A fitted model's guesses for materials that may not exist (not simulated directly)

Calculations on wurtzite-type ZnO(10−10) with a Zr(0001) overlayer with ML-r2SCAN+rVV10 with HSE06 band edges yield a Schottky barrier height for electrons of -0.25 eV.
Calculations on SiC(110) (zinc blende type) with an Ir(001) overlayer with ML-r2SCAN+rVV10 with HSE06 band edges yield a Schottky barrier height for electrons of 0.91 eV.
With ML-r2SCAN+rVV10 with HSE06 band edges, we obtain for rock salt-type SrO(110) with a Ga(010) overlayer a Schottky barrier height for electrons of 1.26 eV.
Calculations on La-terminated X1 oxyorthosilicate-type La2SiO5(010) with a CuPd(110) overlayer with ML-r2SCAN+rVV10 with HSE06 band edges yield a Schottky barrier height for electrons of 2.89 eV.
Calculations on TiO2-terminated cubic perovskite-type BaTiO3(001) with an Au(001) overlayer with ML-r2SCAN+rVV10 with HSE06 band edges yield a Schottky barrier height for electrons of 0.38 eV.
With ML-r2SCAN+rVV10 with HSE06 band edges, we obtain for B-type pentoxide-type Ta2O5(111) with a CuZn(110) overlayer a Schottky barrier height for electrons of 0.98 eV.
With ML-r2SCAN+rVV10 with HSE06 band edges, we obtain for A-type sesquioxide-type La2O3(0001) with a Re(0001) overlayer a Schottky barrier height for electrons of 1.87 eV.
Calculations on olivine-type BeAl2O4(100) with a Pb(001) overlayer with ML-r2SCAN+rVV10 with HSE06 band edges yield a Schottky barrier height for electrons of 4.98 eV.
Calculations on rock salt-type NaCl(001) with a Mo(110) overlayer with ML-r2SCAN+rVV10 with HSE06 band edges yield a Schottky barrier height for electrons of 2.16 eV.
Calculations on Ni(001) on CdF2(110) (fluorite structure) with ML-r2SCAN+rVV10 with HSE06 band edges yield a Schottky barrier height for electrons of 0.55 eV.
With ML-r2SCAN+rVV10 with HSE06 band edges, we obtain for Sb(0001) on NaCl(110) (rock salt structure) a Schottky barrier height for electrons of 3.39 eV.
With ML-r2SCAN+rVV10 with HSE06 band edges, we obtain for scheelite-type CaWO4(112) with an Ag(111) overlayer a Schottky barrier height for electrons of 1.36 eV.
With ML-r2SCAN+rVV10 with HSE06 band edges, we obtain for zircon-type ScPO4(100) with a Cu(111) overlayer a Schottky barrier height for electrons of 2.10 eV.
With ML-r2SCAN+rVV10 with HSE06 band edges, we obtain for wurtzite-type GaN(10−10) with a Pd(001) overlayer a Schottky barrier height for electrons of 1.79 eV.
Calculations on lithium niobate-type LiTaO3(11−20) with a CuAu(101) overlayer with ML-r2SCAN+rVV10 with HSE06 band edges yield a Schottky barrier height for electrons of 1.50 eV.
Calculations on Ga2O3(11−20) (corundum type) with a Pt3Sn(111) overlayer with ML-r2SCAN+rVV10 with HSE06 band edges yield a Schottky barrier height for electrons of 1.04 eV.